ML-r²SCAN+rVV10 gives a (01-13)-oriented Ta4AlP surface [P3m1, No. 156] a surface energy of 2.58 J/m2. ML-r²SCAN+rVV10 gives amorphous Si57Ca28P15 oxide (remark: a learned potential made the glass) a Young's modulus of 62 GPa.